Machine-learning estimates for known or invented materials:

compound; symmetry; system; functional; remark; transition level ε(−1/0) measured from the VBM [eV]
SrCa3B4HN7; P63/mmc; B on H's site; ML-HSE06; further charges may be stable; 3.02